Machine-learning estimates, not calculations

With estimated HSE06, we obtain for a pair made of Na on the Hf site and Mg on the Hf site in polar orthorhombic HfO2 (Pca2_1, #29) (remark: shallow levels aren't counted) a (-3/-5) defect level below the bottom of the conduction band of 3.86 eV.